Values estimated by a neural network for materials that may not exist.

Within ML-r2SCAN + spin-orbit coupling, Rb2Ag(SON)3 (space group #2) is found to have a spin splitting of the valence band of 0.00 meV.
YSnGe (space group P21/m) was studied in ML-r²SCAN, where its D_calc equals 6.30 g/cm^3.
Within ML-r²SCAN, dicobalt germanide (space group #69) is found to have an interband imaginary permittivity ε″ at 1.25 eV of 35.4.
NbO(AsO4) (space group #19) (at a temperature of 300 K) was studied in ML-r²SCAN, where its lattice part of the thermal conductivity along c equals 3.04 W/(m·K).
Mn2IrPt (space group #129) was studied in ML-r²SCAN, where its FM stabilisation energy against the most favourable competing order equals -243 meV per magnetic atom.
Au6Bi2P (space group Fm-3m) was studied in ML-r²SCAN, where its elastic stiffness constant C44 equals 10.6 GPa.
Within ML-r²SCAN, AsGa8Zn2 (space group C2/m) is found to have a CIE 1976 lightness of 87.4.
Within ML-PBEsol, YMn2Si2 (space group #139) is found to have a D_calc of 5.66 g/cm^3.
KRb2Li3Ta12Te9 (space group #156) was studied in ML-r²SCAN, where its average interband ε₂ between 800 and 2500 nm equals 6.5.
Within ML-r2SCAN+rVV10, Er3PoSe2Cl3 (space group #59) (at a temperature of 300 K) is found to have a lattice thermal conductivity at a grain size of 100 nm of 1.52 W/(m·K).
Within ML-r²SCAN, MgZn2MnS4 (space group #121) is found to have an energy separation to the next valence band of the same spin of 0.012 eV.
CaMg2ScCu2Ni5 (space group #63) was studied in ML-r²SCAN, where its interband imaginary permittivity ε″ at 5 eV equals 5.00.
Ga on In's site in InPO4 (space group Cmcm) was studied in ML-r2SCAN with HSE06 band edges (remark: further charges may be stable), where its (0/1−) thermodynamic transition level below the conduction band edge equals 0.11 eV.
Within ML-r²SCAN, Sc2Ag3In3 (space group #1) is found to have an absorption cross section per unit volume of a small sphere in water from 400 to 700 nm of 16.4 μm²/μm³.
Within ML-r²SCAN, Cs2Li2GeO4 (space group #2) (at a temperature of 300 K) is found to have a median mean free path of heat-carrying phonons of 13.8 nm.
Within ML-r2SCAN+rVV10, K2ZrAs2O6 (space group #147) is found to have a conduction-band effective mass along c of 5.4 m_e.